Estimated by a model fitted to DFT

estimated r²SCAN+rVV10 gives ZrTe$_{5}$(010) [Cmcm] covered by TaSi$_{2}$(10-11) [P6$_{4}$22] a separation work of 1.02 J/m2.
estimated r²SCAN+rVV10 gives P4/mmm PdHg(111) on I4/m Zr5Te4(110) a separation work of 1.67 J/m2.
estimated r²SCAN+rVV10 predicts that NbSi$_{2}$(0001) [P6$_{2}$22] covered by TiAl(110) [P4/mmm] has a separation work of 3.58 J/m2.
estimated r²SCAN+rVV10 gives Pnma CoB(210) on F-43m SiGe(110) (remark: this method failed a lab check: work of separation) a separation work of 2.9 J/m2.
estimated r²SCAN+rVV10 predicts that I4/mcm Co2B(110) on P63/mmc AuSn(10-11) has a separation work of 3.8 J/m2.
estimated r²SCAN+rVV10 predicts that ScAuSn(110) [F-43m] covered by MgPd(110) [Pm-3m] (remark: this method failed a lab check: work of separation) has a separation work of 2.75 J/m2.
estimated r²SCAN+rVV10 gives a film of Rh(111) on TiAl-terminated antiperovskite-type Ti$_{3}$AlC(111) (remark: this method has passed no lab check, and failed one on pairs that react) an ideal work of separation (W$_{sep}$) of 5.83 J/m2.
estimated r²SCAN+rVV10 gives V$_{5}$Si$_{3}$(100) [I4/mcm] covered by Fe(110) [Im-3m] a separation work of 4.92 J/m2.
estimated r²SCAN+rVV10 predicts that Au(110) [Fm-3m] covered by NiAs(10-11) [P6$_{3}$/mmc] has a separation work of 2.19 J/m2.
estimated r²SCAN+rVV10 predicts that P63/mmc PdTe(10-10) on Fddd TiSi2(010) has a separation work of 2.05 J/m2.
estimated r²SCAN+rVV10 gives Hf(10-10) [P6$_{3}$/mmc] covered by FeCo(110) [Pm-3m] a separation work of 4.32 J/m2.
estimated r²SCAN+rVV10 predicts that Pm-3n Nb3Ge(100) on Pm-3m Pd3Sn(100) has a separation work of 4.44 J/m2.
estimated r²SCAN+rVV10 predicts that Pm-3m NbO(100) on Pm-3m SrZrO3(100) (remark: this method failed a lab check: work of separation) has a separation work of 3.12 J/m2.
estimated r²SCAN+rVV10 predicts that YB$_{2}$(11-20) [P6/mmm] covered by Li(100) [Im-3m] has a separation work of 1.71 J/m2.
estimated r²SCAN+rVV10 gives BaTiO$_{3}$(010) [Amm2] covered by Cd(10-10) [P6$_{3}$/mmc] (remark: this method failed a lab check: work of separation) a separation work of 0.68 J/m2.
estimated r²SCAN+rVV10 predicts that SrF$_{2}$(111) [Fm-3m] covered by Mo$_{3}$Si(111) [Pm-3n] (remark: this method failed a lab check: work of separation) has a separation work of 1.35 J/m2.